Surrogate-model predictions

ML-estimated r2SCAN+rVV10 run on tetragonal Ti5Te4(110) on hexagonal vanadium diboride (10-12) finished: work of separation = 1.9 J/m²
ML-estimated r2SCAN+rVV10 run on trigonal nickel ditelluride (0001) on tetragonal tellurium dioxide (110) (remark: this method failed a lab check: work of separation) finished: work of separation = 0.23 J/m²
ML-estimated r2SCAN+rVV10 run on Fm-3m BaF2(110) on Pm-3m LaAlO3(110) finished: work of separation = 0.88 J/m²
ML-estimated r2SCAN+rVV10 run on cubic gold(111) on orthorhombic strontium yttrium oxide (100) (remark: this method failed a lab check: work of separation) finished: work of separation = 0.78 J/m²
ML-estimated r2SCAN+rVV10 run on tetragonal copper dialuminide (211) on hexagonal manganese bismuth (10-10) finished: work of separation = 1.27 J/m²
ML-estimated r2SCAN+rVV10 run on cubic sodium(110) on cubic silver(100) finished: work of separation = 1.17 J/m²
ML-estimated r2SCAN+rVV10 run on cubic lanthanum monoselenide (100) on hexagonal chromium disilicide (10-10) (remark: this method failed a lab check: work of separation) finished: work of separation = 2.35 J/m²
ML-estimated r2SCAN+rVV10 run on orthorhombic scandium monogermanide (111) on tetragonal NbIr(110) finished: work of separation = 3.34 J/m²